Machine-learning estimates, not calculations

crystal; theory; interfacial work of separation [J/m^2]
R-3c Ti2O3(01-12) on Fm-3m Co(100); surrogate r²SCAN+rVV10; 2.6